Machine-learning estimates, not calculations

At the ML-predicted r2SCAN+rVV10 level, I4/mmm Ca2ZnN2(001) deposited on F-43m InP(100) shows an ideal work of separation of 1.16 J m-2. At the ML-predicted r2SCAN+rVV10 level, P6/mmm YCu5(0001) deposited on Pm-3m LaB6(111) shows an ideal work of separation of 2.55 J m-2. At the ML-predicted r2SCAN+rVV10 level, Pm-3m LaCd(100) on Pnma HfSi(110) shows an ideal work of separation of 2.37 J m-2. At the ML-predicted r2SCAN+rVV10 level, P6_3/mmc MnAs(10-10) deposited on P6_3/mmc Ta2GaC(0001) shows an ideal work of separation of 3.21 J m-2.